# Machine-learning estimates for known or invented materials

[ML-r²SCAN+rVV10] amorphous Ge16Sn10Te56Ag18 (remark: a learned potential made the glass): elastic modulus = 30.4 GPa
[ML-r²SCAN+rVV10 with HSE06 band edges] Ba3AlP3 (Cmce), Ba_i center (remark: further charges may be stable): trap level Et − Ev (+/0) = 1.43 eV
[ML-r²SCAN+rVV10] Hg2Pd2W3TcS16 (Cmm2): bulk modulus B = 20.0 GPa
[ML-HSE06+D3] RhAs11S12Br12 (P1): predicted E_gap = 2.13 eV
[ML-DFT-HSE06] BaSiF6 (R-3m), Ru on Si's site (remark: further charges may be stable): trap level Et − Ev (+/0) = 2.46 eV
[ML-DFT-r2SCAN] LaUO2(CN2) (Cm), neutral v_C center, C-rich: ΔEf = 1.48 eV
[ML-r²SCAN+rVV10] (TeO2)0.72(GeO2)0.13(SiO2)0.1(HfO2)0.05 glass (remark: a learned potential made the glass): formation energy per atom (E_form) = -1.47 eV per atom
[ML-r²SCAN+rVV10 with HSE06 band edges] tetragonal PdSe(100)/tetragonal CuInS2(101) stack: VBM of PdSe relative to CuInS2 = -0.01 eV
[ML-r²SCAN+rVV10] (MgO)0.77(TiO2)0.23 glass (remark: a learned potential made the glass): dens. = 3.25 g/cm³
[ML-DFT-r2SCAN] AuInCr4S8 (F-43m) (remark: without LO-TO splitting): top zone-centre optical mode = 384 cm^-1
[ML-DFT-r2SCAN] Ag16CB16S31 (P2): predicted E_gap = 1.65 eV
[ML-DFT-r2SCAN] MgZr3Pt2Ni6 (R3m): shear elastic modulus = 72 GPa
[ML-DFT-r2SCAN] B2 ZrIr(111) surface: work function Φ = 3.34 eV
[ML-r²SCAN with HSE06's shift] non-crystalline In0.56Ga0.35W0.09Ox (remark: a learned potential made the glass; this method failed a lab check): predicted Tauc bandgap Eg = 3.02 eV
[ML-DFT-r2SCAN] CsNa8Br(11-20) surface (R3m): E_surf = 0.18 J/m²
[ML-r²SCAN+rVV10] amorphous Nb73Ga19Si8 oxide (remark: a learned potential made the glass): elastic modulus = 66 GPa
[ML-DFT-r2SCAN] BaCd2Se3 (Cmcm): ε_inf = 6.27
[ML-DFT-r2SCAN] Na2CaHfH8 (Pmm2): ΔEf = -0.45 eV per atom
[ML-DFT-r2SCAN] (Ga2O3)0.205(PbO)0.301(GeO2)0.277(SiO2)0.217 glass (remark: a learned potential made the glass): static dielectric constant = 10.6
[ML-DFT-r2SCAN] L10 NbIr(112) surface: E_surf = 2.74 J/m²
[ML-DFT-r2SCAN] Rb2KBP2 (C2/c), temperature: 300: isotopically pure average lattice thermal conductivity at 300 K (r2SCAN, BTE) = 0.63 W m-1 K-1
[ML-DFT-r2SCAN] wurtz-stannite Ag2CdSiS4: low-frequency dielectric constant = 8.8
[ML-r²SCAN+U and HSE06] KV(HAsO3)2 (Cmc2_1): low-frequency dielectric constant = 8.0
[ML-DFT-r2SCAN] Rb3RuO2 (Pnma): CBM effective mass = 5.9 mₑ
[ML-DFT-r2SCAN] PuMn2 (R-3m): ħω_p = 2.25 eV
[ML-DFT-HSE06] ordered K0.5Na1.5TlSb (Cmce): predicted E_gap = 0.39 eV
[ML-DFT-r2SCAN] CaZn4Fe6Au3 (P21/m): bulk modulus B = 110 GPa
[ML-DFT-r2SCAN] a-SiO2 with an Al3Zr overlayer (remark: a learned potential made the glass; this method failed a lab check): EWF = 3.95 eV
[an ML model of a dielectric-dependent hybrid+SOC] SrHf0.25Ti0.75O3/KTaO3 heterojunction, coherently strained to (001)-oriented AgTaO3 (remark: this method failed a lab check): VBM of SrHf0.25Ti0.75O3 relative to KTaO3 = 0.25 eV
[ML-DFT-r2SCAN] MgH2 (Fm-3m), (331) surface: ionisation energy = 5.84 eV
[ML-r²SCAN+rVV10 with HSE06 band edges] rhombohedral CdCl2(0001)/tetragonal MgF2(101) stack: VBM of CdCl2 relative to MgF2 = 1.74 eV
[ML-r²SCAN with HSE06's shift] amorphous Hf71Si21Al8 oxynitride with 50% N (remark: a learned potential made the glass; this method failed a lab check): predicted Tauc bandgap Eg = 3.55 eV